Estimated by a model fitted to DFT

Within surrogate r2SCAN+rVV10, Pm-3m Ba3SnO(110) on Fd-3m Si(110) (remark: this method failed a lab check: work of separation) is found to have a work of separation W_sep of 1.61 J/m².
Within surrogate r2SCAN+rVV10, the TaB(001) [Cmcm]/ScGe(111) [Cmcm] interface is found to have a work of separation W_sep of 3.35 J/m².